| crystal | space group | case | theory | remark | result |
|---|---|---|---|---|---|
| TlVO(SO4)2 | P212121 | Mn on V's site, in the growth that favours it most | ML-r2SCAN with HSE06 band edges | further charges may be stable | E_form at the VBM (q = -1) 3.41 eV |
| Nd6Tl2CoTe5 | Cmce | - | ML-r2SCAN meta-GGA | - | phonon band center 95 cm^-1 |